# Properties predicted by machine learning for known or invented materials (not calculations)

When the radium cadmium arsenide RaCd₂As₂ [#164] is calculated with ML-HSE06, the estimated band gap is 0.76 eV.
When the strontium plutonium gold sulfide SrPuAuS₃ [#63] is calculated with ML-G0W0 with spin-orbit coupling, the estimated band gap is 1.37 eV.
When the lanthanum gallium aluminum oxide La₂GaAlO₆ [#12] is calculated with ML-DD-RSH-CAM with spin-orbit coupling, the estimated band gap is 6.63 eV.
When Ca₁₂MgSi₁₂Ag₆O₄₆ [#1] is calculated with ML-HSE06, the estimated band gap is 1.95 eV.
We ran ML-HSE06 on NaCdSbS₃ [#15] and found that its estimated band gap is 2.44 eV.
We ran ML-HSE06 on the molybdenum rhenium antimonide MoRe₂Sb₆ [#194] and found that its estimated band gap is 0.40 eV.
We ran ML-HSEsol on SiICl₂ [#2] and found that its estimated band gap is 4.71 eV.
We ran ML-HSE06 on cubic perovskite RbSrF₃ and found that its estimated band gap is 7.78 eV.
We ran ML-HSE06 on Cu₄MgZnGe₂O₈ [#3] and found that its estimated band gap is 2.16 eV.
We ran ML-HSE06 on S₈H₄Ga₂ [#14] and found that its estimated band gap is 3.61 eV.
When Y₄ScGeS₄ [#139] is calculated with ML-HSE06, the estimated band gap is 0.00 eV.
When the lithium vanadium oxide LiV₆O₁₅ [#2] is calculated with ML-HSE06, the estimated band gap is 1.22 eV.
When AlSbO3(SeO3) [P31c] is calculated with ML-HSE06, the estimated band gap is 4.45 eV.
We ran ML-HSE06 on CsBC₂O₆ [#122] and found that its estimated band gap is 7.41 eV.
When ThSe2 [Pnma] is calculated with ML-HSE06 with spin-orbit coupling, the estimated band gap is 1.00 eV.
We ran ML-HSE06 on the lead tin telluride Pb₇SnTe₈ [#2] and found that its estimated band gap is 0.97 eV.
We ran ML-HSE06 on the calcium titanium oxide CaTiO₃ [#62] and found that its estimated band gap is 3.94 eV.
We ran ML-HSE06 on ordered HgSe₀.₂₅S₀.₇₅ [#5] and found that its estimated band gap is 1.80 eV.
We ran ML-HSE06 on La2Gd2BeHgSe4S4 [I-42d] and found that its estimated band gap is 2.17 eV.
When La₁₆GeSi₂₃O₇₂ [#8] is calculated with ML-HSE06, the estimated band gap is 6.14 eV.
We ran ML-HSE06 on NaTaInAsO₆ [#6] and found that its estimated band gap is 3.48 eV.
When Na2V2CrFe4Se12 [C2/m] is calculated with ML-HSE06, the estimated band gap is 0.36 eV.
We ran ML-HSE06 on the cesium germanide CsGe [#15] and found that its estimated band gap is 1.64 eV.
When the cesium cerium oxide CsCe₁₂O₂₄ [#10] is calculated with ML-HSE06, the estimated band gap is 0.34 eV.